Learned estimates of DFT results for real and hypothetical materials.

We ran ML-r2SCAN+rVV10 with HSE06 band edges on a film of Ir(111) on YTaO₄(010) (remark: this method failed a lab check) and found that its electron Schottky barrier is 1.5 eV. We ran ML-r2SCAN+rVV10 with HSE06 band edges on a film of Au(111) on LiRhO₂(101̄4) (remark: this method failed a lab check) and found that its electron Schottky barrier is 2.1 eV. We ran ML-r2SCAN+rVV10 with HSE06 band edges on a film of Sb(011̄5) on BaCu₂O₂(001) (remark: this method failed a lab check) and found that its electron Schottky barrier is 1.5 eV. When P-6m2 LiPd(0001) on Fm-3m CaS(100) is calculated with ML-r2SCAN+rVV10 with HSE06 band edges (remark: this method failed a lab check), the electron Schottky barrier is 0.9 eV. When Fm-3m Au(100) on F-43m CuI(110) is calculated with ML-r2SCAN+rVV10 with HSE06 band edges (remark: this method failed a lab check), the electron Schottky barrier is 1.8 eV. We ran ML-r2SCAN+rVV10 with HSE06 band edges on a film of NiSi₂(111) on AgGaSe₂(110) (remark: this method failed a lab check) and found that its electron Schottky barrier is 0.3 eV. We ran ML-r2SCAN+rVV10 with HSE06 band edges on a film of ScAl₃(110) on orthorhombic CaSnO₃(001), coincidence cell 2 (remark: this method failed a lab check) and found that its electron Schottky barrier is 0.3 eV. When Pm-3m TiIr3(110) on Pnnm FeP2(010) is calculated with ML-r2SCAN+rVV10 with HSE06 band edges (remark: this method failed a lab check), the electron Schottky barrier is 0.4 eV. We ran ML-r2SCAN+rVV10 with HSE06 band edges on a film of Hf₅Ge₃(101̄0) on BaO(100) (remark: this method failed a lab check) and found that its electron Schottky barrier is -0.1 eV. When Cmmm Nb5B6(010) on Pnma BiCuS2(001) is calculated with ML-r2SCAN+rVV10 with HSE06 band edges (remark: this method failed a lab check), the electron Schottky barrier is 0.2 eV. We ran ML-r2SCAN+rVV10 with HSE06 band edges on I4/mmm ZrAl3(101) on P-1 Mg2V2O7(001) (remark: this method failed a lab check) and found that its electron Schottky barrier is 0.4 eV. When a film of MnAs(101̄0) on La₂O₂Te(103) is calculated with ML-r2SCAN+rVV10 with HSE06 band edges (remark: this method failed a lab check), the electron Schottky barrier is 1.9 eV. When a film of Al(110) on Si₂CN₄(100) is calculated with ML-r2SCAN+rVV10 with HSE06 band edges (remark: this method failed a lab check), the electron Schottky barrier is 2.8 eV. We ran ML-r2SCAN+rVV10 with HSE06 band edges on a film of PtSi(011) on Ca₃BN₃(110) (remark: this method failed a lab check) and found that its electron Schottky barrier is 0.3 eV. When a film of SiTe₂(0001) on GaSb(110) is calculated with ML-r2SCAN+rVV10 with HSE06 band edges (remark: this method failed a lab check), the electron Schottky barrier is 0.6 eV. When Pmmn Cu3Al(100) on Fm-3m BaO(100), fit 2 is calculated with ML-r2SCAN+rVV10 with HSE06 band edges (remark: this method failed a lab check), the electron Schottky barrier is 0.9 eV. When I4/mmm In(101) on C2/m Lu2Si2O7(110) is calculated with ML-r2SCAN+rVV10 with HSE06 band edges (remark: this method failed a lab check), the electron Schottky barrier is 2.1 eV. When a film of TiGa₃(001) on KMnF₃(100) is calculated with ML-r2SCAN+rVV10 with HSE06 band edges (remark: this method failed a lab check), the electron Schottky barrier is 2.7 eV. When a film of PtSn₂(110) on CaMg₂N₂(0001) is calculated with ML-r2SCAN+rVV10 with HSE06 band edges (remark: this method failed a lab check), the electron Schottky barrier is 2.5 eV. When a film of CoGa(111) on InN(112̄0) is calculated with ML-r2SCAN+rVV10 with HSE06 band edges (remark: this method failed a lab check), the electron Schottky barrier is -0.7 eV. When Fm-3m NbN(100) on Cmcm BaPdS2(110) is calculated with ML-r2SCAN+rVV10 with HSE06 band edges (remark: this method failed a lab check), the electron Schottky barrier is 0.0 eV. When a film of Ni₂B(101) on ThOSe(001) is calculated with ML-r2SCAN+rVV10 with HSE06 band edges (remark: this method failed a lab check), the electron Schottky barrier is -0.2 eV. When a film of cubic TaN(100) on AgGaSe₂(110) is calculated with ML-r2SCAN+rVV10 with HSE06 band edges (remark: this method failed a lab check), the electron Schottky barrier is 0.3 eV. We ran ML-r2SCAN+rVV10 with HSE06 band edges on a film of β-Co(110) on AlGaN₂(010) [wurtzite (10-10)] (remark: this method failed a lab check) and found that its electron Schottky barrier is 2.1 eV.